Properties predicted by machine learning for real and hypothetical materials:

At the ML-r2SCAN with HSE06 band edges level, YGa$_{2}$ deposited on GaSb(110) (remark: this method failed a lab check) shows a Φ$_{Bn}$ of 0.28 eV. At the ML-r2SCAN+rVV10 with HSE06 band edges level, TiAl(101)/SrO(110) shows a Φ$_{Bn}$ of 0.72 eV.